Machine-learning estimates, not calculations

1. I4/mcm Ta2B(211) on P6/mmm LaGa2(10-12): estimated r2SCAN+rVV10 work of interfacial separation 2.91 J/m2